ML estimates.

Sr2NbN3 [C2/c], neutral Nb vacancy, Nb-rich | ML-DFT-r2SCAN | defect formation energy 7.9 eV
Ge8 Mo2 N4 Nb7 [Fm$\bar{3}$m, cubic], neutral niobium monovacancy (V$_\text{Nb}$), Nb-rich growth conditions | ML-DFT-r2SCAN | defect formation energy 1.4 eV
BaVSe$_4$ (barium vanadium selenide) [P2$_1$/c, monoclinic], neutral vanadium monovacancy (v$_\text{V}$), V-rich growth conditions | ML-DFT-r2SCAN | defect formation energy 3.6 eV
ScMgGe (scandium magnesium germanide) [Pnma, orthorhombic], neutral magnesium monovacancy (V$_\text{Mg}$), Mg-rich growth conditions | ML-DFT-r2SCAN | defect formation energy 0.5 eV
RaSr$_4$O$_5$ (radium strontium oxide) [C2/m, monoclinic], neutral strontium monovacancy (V$_\text{Sr}$), Sr-rich growth conditions | ML-DFT-r2SCAN | defect formation energy 7.5 eV
Zn-Co compound ZnCo$_3$ [Fm$\bar{3}$m, cubic], neutral zinc monovacancy (V$_\text{Zn}$), Zn-rich growth conditions | ML-DFT-r2SCAN | defect formation energy 1.5 eV
La$_4$Sc$_3$AlO$_{12}$ (lanthanum scandium aluminum oxide) [P$\bar{1}$, triclinic], neutral oxygen monovacancy (V$_\text{O}$), O-rich growth conditions | ML-DFT-r2SCAN | defect formation energy 6.8 eV
K3LiMo6Se8 [P-1], neutral Se vacancy, Se-rich | ML-r²SCANh | defect formation energy 3.5 eV
Ge2 Hf4 N3 Nb2 [Ibam, orthorhombic], neutral nitrogen monovacancy (V$_\text{N}$), N-rich growth conditions | ML-DFT-r2SCAN | defect formation energy 3.3 eV
WSrPd [P-62m], neutral Sr vacancy, Sr-rich | ML-DFT-r2SCAN | defect formation energy 2.1 eV
Cu1 F6 Si1 [P$\bar{3}$1c, trigonal], neutral copper monovacancy (V$_\text{Cu}$), Cu-rich growth conditions | ML-DFT-r2SCAN | defect formation energy 5.5 eV
Co-Ni-Pt compound Co$_2$Ni$_2$Pt [I4/mmm, tetragonal], neutral platinum monovacancy (V$_\text{Pt}$), Pt-rich growth conditions | ML-DFT-r2SCAN | defect formation energy 2.2 eV
HfTi$_5$N$_5$ (hafnium titanium nitride) [Cm, monoclinic], neutral nitrogen monovacancy (V$_\text{N}$), N-rich growth conditions | ML-DFT-r2SCAN | defect formation energy 3.4 eV
Y$_4$RhSc$_3$Ge$_4$ (yttrium rhodium scandium germanide) [P6$_3$/mmc, hexagonal], neutral rhodium monovacancy (V$_\text{Rh}$), Rh-rich growth conditions | ML-DFT-r2SCAN | defect formation energy 2.2 eV
C7H5ONS [P21], neutral O vacancy, O-rich | ML-DFT-r2SCAN | defect formation energy 2.6 eV
Zn3InGaCo3N6 [P1], neutral Ga vacancy, Ga-rich | ML-DFT-r2SCAN | defect formation energy 3.4 eV